Estimated by a model fitted to DFT

A pair made of a Te-on-As substitution and a Ta-on-Ga substitution in zinc-blende gallium arsenide (F-43m, No. 216) was studied in ML-hybrid DFT (HSE06) (remark: shallow levels aren't counted), where its double donor level (2+/1+) above Ev equals 0.4 eV.
Re migration by the vacancy mechanism in TaN (P-6m2) (WC-type, on N's site, paired with a vacancy of N) was studied in estimated DFT (r2SCAN), where its migration barrier equals 4.77 eV.
A pair made of a missing P atom and a La-on-In substitution in ZB indium phosphide was studied in surrogate hybrid DFT (HSE06), where its binding energy Eb for (La_In-v_P)¹⁻ formed from La_In⁰ + v_P¹⁻ (positive = bound) equals 0.51 eV.
Within ML-predicted hybrid DFT (HSE06), a pair made of a N-on-O substitution and a B-on-Be substitution in wurtzite beryllium oxide is found to have a binding energy Eb for neutral defects (positive = bound) of 7.38 eV.